A fitted model's guesses for known or invented materials:

- P-6m2 MoP(10-10) on Fm-3m TaC(100): ML-r2SCAN+rVV10 (remark: this method failed a lab check) work of separation 1.9 J m-2
- amorphous Si79N21 oxynitride with 50% N: ML-DFT-r2SCAN (remark: a learned potential made the glass) ε(0) 7.3
- Ba3CuNb2O9 in Cc, (010) surface, from the bulk band edges: ML-DFT-HSE06 ionisation energy 6.7 eV
- PdCoO2(01-12) (R-3m)/MnF2(100) (P4_2/mnm): ML-r2SCAN+rVV10 with HSE06 band edges (remark: this method failed a lab check) n-type Schottky barrier height 2.7 eV
- amorphous Mg44As30Ti26 oxide: ML-DFT-r2SCAN (remark: a learned potential made the glass) estimated electronic band gap taking tail states into account 3.3 eV
- Nb3Mo12Co in Pm-3m: ML-DFT-r2SCAN estimated electronic band gap 0.0 eV
- CaMg2As2(0001) (P-3m1) grown on MgCl2(0001) (P-3m1): ML-r2SCAN+rVV10 with HSE06 band edges barrier height for holes going from the film to the substrate 5.7 eV
- 1L-WSe2–a-BO1.09N0.27 interface: ML-r2SCAN with hybrid band edges (remark: a learned potential made the glass; this method failed a lab check) conduction band offset (CBO, barrier for electrons) 2.6 eV
- S3Si2TaY6 in #12: ML-DFT-r2SCAN ω_p 2.2 eV
- Al2Cu6GaRuSc4 in #25: ML-DFT-r2SCAN K_0 117 GPa
- Nb3Ge on Cd2SeTe(001): ML-DFT-r2SCAN interfacial energy σ 0.5 J m-2
- 1L-MoSi2N4 on a Tl(10-10) electrode: ML-r2SCAN+rVV10 with HSE06 band edges (remark: this method failed a lab check) n-type Schottky barrier height 0.1 eV